Within ML-r2SCAN, KYSi3P4O18 [P2_1] is found to have a distance to the next conduction band of 0.56 eV.
Within ML-r2SCAN+rVV10, KBeCl3 [C2/m] is found to have a distance to the next conduction band of 0.80 eV.
Within ML-r2SCAN+rVV10, KCeBr5 [C2/c] is found to have a distance to the next conduction band of 0.02 eV.
Within ML-r2SCAN, ZrF4 [P21/c] is found to have a distance to the next conduction band of 0.08 eV.
Within ML-r2SCAN+rVV10, PbInAuF2 [P21/m] is found to have a distance to the next conduction band of 0.69 eV.
Within ML-r2SCAN+rVV10, Sr14H14N12O6Zn [P-1] is found to have a distance to the next conduction band of 0.21 eV.
Within ML-r2SCAN+rVV10, H29C36N8 [P1] is found to have a distance to the next conduction band of 0.90 eV.
Within ML-r2SCAN+rVV10, Cs3Se4S3 [R-3] is found to have a distance to the next conduction band of 0.19 eV.
Within ML-r2SCAN+rVV10, Pb2TiO5 [Ima2] is found to have a distance to the next conduction band of 1.11 eV.
K2LiInP2 [Ibam] was studied in ML-r2SCAN+rVV10, where its distance to the next conduction band equals 0.20 eV.
C14H32Cl2O8V2 [P-1] was studied in ML-r2SCAN+rVV10, where its distance to the next conduction band equals 0.03 eV.
Within ML-r2SCAN+rVV10, Si14H20N2O3 [C2] is found to have a distance to the next conduction band of 0.08 eV.